1. titanium aluminide (101)/dimolybdenum carbide (110) interface: ML-r²SCAN+rVV10 (remark: this method failed a lab check) work of separation 4.2 J m-2
2. AgMg (110)/tin dioxide (100) interface: ML-r²SCAN+rVV10 (remark: this method failed a lab check) work of separation 2.0 J m-2
3. VCu2Si2 in P-1: ML-DFT (r2SCAN) heat of formation -0.2 eV per atom
4. antimony (0001)/hafnium germanate (001) interface: ML-r²SCAN+rVV10 with HSE06 band edges Schottky barrier height for electrons 1.9 eV
5. Bi5O2S5 in C2/m: ML-r²SCAN, from the Fermi surface mean free-carrier plasma frequency ωpl 2.0 eV
6. Mg2BeSi2O7 in P-421m: ML-hybrid DFT (HSE06) ε∞ 2.5
7. amorphous Co45Y36Ta19 oxide: ML-r²SCAN+rVV10 (remark: a learned potential made the glass) mass density 6.2 g/cc
8. a-Si0.91Ta0.09O1.34N0.47: an ML model of a learned potential mass density 3.0 g/cc
9. a-Ta2O5–MgO–La2O3 (63.8 mol% Ta2O5, 27.6 mol% MgO, 8.6 mol% La2O3): ML-r²SCAN+rVV10 (remark: a learned potential made the glass) mass density 7.2 g/cc
10. MnC2TeS3 in P1: ML-DFT (r2SCAN) conduction-band effective mass 1.4 m0
11. CsNdCuSe3 in Cmcm, (131) surface plane: ML-DFT (r2SCAN) vacuum work function 4.6 eV
12. γ-Sr2GeSe4 (010)/tetragonal niobium phosphide (001): ML-r²SCAN+rVV10 (remark: this method failed a lab check) work of separation 2.0 J m-2